A fitted model's guesses for real and hypothetical materials.

CdNi4O5 in Immm, (001) surface, from the bulk band edges by ML-r2SCAN+U -> ionization potential 4.69 eV
Al3Ir2 in R-3m by ML-r2SCAN -> bulk modulus K 198 GPa